{"formula": "monoclinic Ag3Au2Si2", "sg": "C2/m", "xc": "ML-r2SCAN", "ω_p [eV]": 5.31}
{"formula": "rhombohedral Nb2CrMn3", "sg": "R-3m", "xc": "ML-r2SCAN", "ω_p [eV]": 2.50}
{"formula": "HoCu2Si2", "sg": "I4/mmm", "xc": "ML-r2SCAN", "ω_p [eV]": 5.00}
{"formula": "CoNi5Ga6", "sg": "Cmmm", "xc": "ML-r2SCAN", "ω_p [eV]": 5.81}
{"formula": "monoclinic Ca4CuZn", "sg": "P2/c", "xc": "ML-r2SCAN", "ω_p [eV]": 3.01}
{"formula": "hexagonal Y2Cu3Si", "sg": "P6_3/mmc", "xc": "ML-r2SCAN", "ω_p [eV]": 3.22}
{"formula": "tetragonal SrGa4Ag8", "sg": "I4/mmm", "xc": "ML-r2SCAN", "ω_p [eV]": 5.31}
{"formula": "monoclinic Nd2MgNb3Si9", "sg": "P2/m", "xc": "ML-r2SCAN", "ω_p [eV]": 2.44}
{"formula": "orthorhombic Nb6Mn5Ru", "sg": "Immm", "xc": "ML-r2SCAN", "ω_p [eV]": 4.49}
{"formula": "Nb2H5", "sg": "Pnma", "xc": "ML-r2SCAN", "ω_p [eV]": 3.23}
{"formula": "trigonal HfUZn2Te6Ir2Se6", "sg": "P-31c", "xc": "ML-r²SCAN+U", "ω_p [eV]": 0.90}
{"formula": "trigonal Mn18Cu3PdPt2", "sg": "P-3m1", "xc": "ML-r2SCAN", "ω_p [eV]": 2.87}
{"formula": "La2NiB2Pt", "sg": "C2", "xc": "ML-r2SCAN", "Drude plasma frequency calculated with r2SCAN [eV]": 2.67}
{"formula": "CuTiGaAl", "sg": "F-43m", "xc": "ML-r2SCAN", "ω_p [eV]": 4.38}
{"formula": "orthorhombic MgPt2", "sg": "Pnma", "xc": "ML-PBEsol, from the Fermi surface", "mean plasma frequency [eV]": 3.77}
{"formula": "BaAsF", "sg": "P21/m", "xc": "ML-r²SCAN+rVV10", "ω_p [eV]": 1.98}